Task: estimate the ML-r2SCAN result for MnGa2Te4Rh2 in P4/m.
Answer: ΔH$_f$ -0.44 eV atom⁻¹

Q: What does ML-r2SCAN give for Ta2PdZn3 in P3?
A: The ΔH$_f$ is -0.19 eV atom⁻¹.